Estimates, from a fitted model

# ML-estimated bulk modulus [GPa]; ML-estimated Debye temperature Θ_D [K]; ML-estimated melting temperature T_m [K]
GdKSe2: 38 230 1685
Mo3In3.82Se3.18: 54 220 1290
BaHo2Se4: 56 220 1849
Ce1.3Sb0.7: 53 200 1974
tetragonal Cl2HK [I4/mcm]: 15 230 502
Ir0.18Rh0.82: 280 470 2151
CaWH2Se5: 20 160 748
hexagonal AgH [P63mc]: 54 230 689